Compound  Space group  Functional  Bulk over shear modulus
monoclinic VSe3 (vanadium selenide)  P21/m  ML-r²SCAN  1.66
Sr3Ag2Po  Ima2  ML-r2SCAN+rVV10  2.08
tetragonal Sm2ZnGe2 (samarium zinc germanide)  P4/mbm  ML-r²SCAN  1.62
tetragonal Hf5Ta5Se12 (hafnium tantalum selenide)  P4/nmm  ML-r²SCAN  1.51
trigonal CaY3Mg8 intermetallic  P3m1  ML-r²SCAN  1.53
NdAuS3  Pbcm  ML-r²SCAN  2.24
tetragonal SnTiZn2 intermetallic  P4/mmm  ML-r²SCAN  1.71
orthorhombic NiAl2Pt2 intermetallic  Immm  ML-r²SCAN  2.90
FeRuIr6  P4/mmm  ML-r²SCAN  1.66
orthorhombic CaCo2Ga intermetallic  Pmma  ML-r²SCAN  1.70
tetragonal Sc4MgO5 (scandium magnesium oxide)  P4/mmm  ML-r²SCAN  1.56
tetragonal CaY2B3 (calcium yttrium boride)  P4/mmm  ML-r²SCAN  1.40
tetragonal Mn4MgRh5 intermetallic  P4/mmm  ML-r²SCAN  1.98
tetragonal Ga14Pt2Ru36Sc14V7Zr  P-4m2  ML-r²SCAN  2.09
monoclinic Sr2PtMg2 intermetallic  C2/m  ML-r²SCAN  2.11
Sr4Cr3Ni  Immm  ML-r²SCAN  1.82
cubic LiAlV4Te8 (lithium aluminum vanadium telluride)  F-43m  ML-r²SCAN  2.02
monoclinic AgZnCu2F8 (silver zinc copper fluoride)  C2/m  ML-r2SCAN+U  3.68
CrOF4  P3m1  ML-r2SCAN+rVV10  1.56
cubic As2P  Fm-3m  ML-r2SCAN+rVV10  2.25
MgBeTe2  R3m  ML-r2SCAN+rVV10  2.22
tetragonal AlNi6Se2 (aluminum nickel selenide)  I4mm  ML-r²SCAN  2.11
orthorhombic Cs4Fe3K2Se12Tl3  Fddd  ML-r2SCAN+rVV10  2.18
rhombohedral ScZr3Co8 intermetallic  R3m  ML-r²SCAN  2.23